Estimated by a model fitted to DFT

SiGe [No. 216], interstitial Ag (Agᵢ) diffusion, ordered zinc-blende, neutral; ML-predicted HSE06; migration barrier 0.55 eV
hexagonal lanthanum oxide [No. 164], Si–Si complex (Si_La–Si_La); ML-predicted HSE06; binding energy (Si_La[+1] + Si_La[+1] → (Si_La–Si_La)[+2], positive if bound) 0.33 eV
IGZO [No. 10], zinc–indium divacancy (Va_Zn–Va_In), ordered alloy phase; estimated HSE06; binding energy (Va_In[-2] + Va_Zn[-2] → (Va_In–Va_Zn)[-4], positive if bound) -0.73 eV
c-boron nitride, Sc–S complex (Sc_B–S_N); ML-HSE06; binding energy (S_N[+1] + Sc_B[0] + 2 e⁻ → (S_N–Sc_B)[-1], positive if bound) -0.1 eV